# Properties predicted by machine learning for real and hypothetical materials

formula, theory, remark, conduction band offset (barrier for electrons) [eV]
Y0.7Hf0.3O1.65 deposited on GaN, ML-r²SCAN with hybrid band edges, a learned potential made the glass; this method failed a lab check, 1.56
Y0.6Ta0.4O1.16N0.5 deposited on GaN, ML-r²SCAN with hybrid band edges, a learned potential made the glass; this method failed a lab check, 1.05
Zr0.7Al0.3O1.85 deposited on single-layer WSe2, ML-r²SCAN with hybrid band edges, a learned potential made the glass; this method failed a lab check, 1.21
Ga2Mg2O5 deposited on single-layer WSe2, ML-r²SCAN with hybrid band edges, a learned potential made the glass; this method failed a lab check, 0.86
Ta0.7In0.3Se2.2 deposited on 4H-SiC, ML-r²SCAN with hybrid band edges, a learned potential made the glass; this method failed a lab check, 0.30
Ca0.7Nb0.3O1.45 deposited on GaN, ML-r²SCAN with hybrid band edges, a learned potential made the glass; this method failed a lab check, 1.42
YHoO3 deposited on GaSb, ML-r²SCAN with hybrid band edges, a learned potential made the glass; this method failed a lab check; 4f levels left out, 2.05
B0.6Pr0.4O1.5 deposited on InSb, ML-r²SCAN with hybrid band edges, a learned potential made the glass; this method failed a lab check; 4f levels left out, 3.99
amorphous Si0.7Zr0.3O1.45N0.36 on InGaSb2, ML-r²SCAN with hybrid band edges, a learned potential made the glass; this method failed a lab check, 3.24
Si0.8Ba0.2S1.8 deposited on 4H-SiC, ML-r²SCAN with hybrid band edges, a learned potential made the glass; this method failed a lab check, 1.58
amorphous Be0.5Zr0.5O1.09N0.27 on 4H-SiC, ML-r²SCAN with hybrid band edges, a learned potential made the glass; this method failed a lab check, 0.25
Hf0.6Sr0.4O1.6 deposited on single-layer WS2, ML-r²SCAN with hybrid band edges, a learned potential made the glass; this method failed a lab check, 3.13
Sn0.6Hf0.4O2 deposited on single-layer MoS2, ML-r²SCAN with hybrid band edges, a learned potential made the glass; this method failed a lab check, -0.21
Ta0.7La0.3O2.2 deposited on GaN, ML-r²SCAN with hybrid band edges, a learned potential made the glass; this method failed a lab check, 1.59
amorphous Ge2Nd2O7 on Si, ML-r²SCAN with hybrid band edges, a learned potential made the glass; this method failed a lab check; 4f levels left out, 1.34
Sc2Ti2O7 deposited on GaN, ML-r²SCAN with hybrid band edges, a learned potential made the glass; this method failed a lab check, 0.99
Sm0.9P0.1O1.6 deposited on GaN, ML-r²SCAN with hybrid band edges, a learned potential made the glass; this method failed a lab check; 4f levels left out, 1.71
Dy0.9Ta0.1O1.6 deposited on GaP, ML-r²SCAN with hybrid band edges, a learned potential made the glass; this method failed a lab check; 4f levels left out, 1.25
Y0.6Al0.4O1.5 deposited on single-layer WS2, ML-r²SCAN with hybrid band edges, a learned potential made the glass; this method failed a lab check, 2.89
amorphous Ti0.7Nb0.3O2.15 on Si3Ge, ML-r²SCAN with hybrid band edges, a learned potential made the glass; this method failed a lab check, 0.32
Sc0.8Si0.2O1.6 deposited on InP, ML-r²SCAN with hybrid band edges, a learned potential made the glass; this method failed a lab check, 2.96
ErScO3 deposited on Si, "ML-r²SCAN with hybrid band edges, after melting in r²SCAN", this method failed a lab check; 4f levels left out, 1.67
Ta0.9Hf0.1O2.45 deposited on 4H-SiC, ML-r²SCAN with hybrid band edges, a learned potential made the glass; this method failed a lab check, 0.37
AlPO4 deposited on GaSb, ML-r²SCAN with hybrid band edges, a learned potential made the glass; this method failed a lab check, 3.80